Estimates from a network trained on simulations for real and hypothetical materials (not first-principles results).

compound; space group; theory; interband ε_2 at 1.25 eV
YMgIn2; P4/mmm; ML-r²SCAN; 27.0
Ca2Ba3ZnNi4; P-4m2; ML-r²SCAN; 22.0
Zr3Mn2Nb3Fe; R3m; ML-r²SCAN; 43.1
CaCo2BP; I4mm; ML-r²SCAN; 22.3
Sc5Rh4Pt; P4/mmm; ML-r²SCAN; 21.8
Ba2RhN; Cmcm; ML-r2SCAN+rVV10; 11.5
CrPdO3; R-3c; ML-r²SCAN; 7.1
YFe4Zn2Al; R-3m; ML-r²SCAN; 28.8
Sc4Pd2PtMg; R-3m; ML-r²SCAN; 16.1
YBa2Ag; P4/mmm; ML-r²SCAN; 18.9
RbZr4Bi2As4S7; P4mm; ML-r²SCAN; 5.58
Fe2RuHg; P42/mcm; ML-r²SCAN; 34.2
CaGa6Al2; Immm; ML-r²SCAN; 42.6
AuCu7; R-3m; ML-r²SCAN; 2.30
Cu3Nb; Pmmn; ML-r²SCAN; 33.3
Ga5TiSi4; Cmcm; ML-r²SCAN; 43.4
BaLaMgRu2; Cmmm; ML-r²SCAN; 23.0
LaMg11Cd; C2/m; ML-r²SCAN; 52.8
Ru3PdP8; R-3; ML-r²SCAN; 9.8
Nb14Ge3B2Ir6; P63/mcm; ML-r²SCAN; 38.7
Hf2Ga5Sn5Mo8; Pm; ML-r²SCAN; 26.5
La5RuAg2; Pbam; ML-r²SCAN; 29.6
Zn35In8Fe5Pd16; Pm; ML-r²SCAN; 36.8
Sc2MgRh; P4/mmm; ML-r²SCAN; 20.1
MgSr3Ir8; R3m; ML-r²SCAN; 51.2
Pd7Al3; C2/m; ML-r²SCAN; 34.5
CuPd3Se4; P42/m; ML-r²SCAN; 13.9
Ba8Mg6Zr2AlZn; R3m; ML-r²SCAN; 24.8
Ca2MgIr3Fe4; P-4m2; ML-r²SCAN; 28.7
Y7Ti3Al3Co16; P63/mmc; ML-r²SCAN; 36.9
Ca2SnPt4Ge3; P-4m2; ML-r²SCAN; 27.5
FeGa2Ir; P63/mmc; ML-r²SCAN; 30.9